These calculated values have been blurred a little, so none is exact

| crystal | system | functional | remark | transition level above valence band (-2/-3) [eV] |
|---|---|---|---|---|
| 4H-carborundum | Si-site vacancy adjacent to a vanadium dopant on a Si site | approximate HSE06 | vanadium_Si–v_Si can rearrange into a lower defect | 2.12 |